Estimated by a model fitted to DFT

{"compound": "CuAu(101)/SiO2(110) (rutile structure) interface", "method": "estimated r2SCAN+rVV10", "remark": "this method failed a lab check: a work of adhesion's change between two substrates", "work of separation [J/m²]": 0.7}
{"compound": "Ti(0001) grown on CuGaSe2(110)", "method": "estimated r2SCAN+rVV10", "remark": "this method failed a lab check: work of separation", "work of separation [J/m²]": 2.8}